Machine-learning estimates, not calculations

{"formula": "3C-silicon carbide", "sg": "F-43m", "case": "interstitial vanadium diffusion, q=+2", "xc": "surrogate r2SCAN meta-GGA", "migration barrier [eV]": 2.78}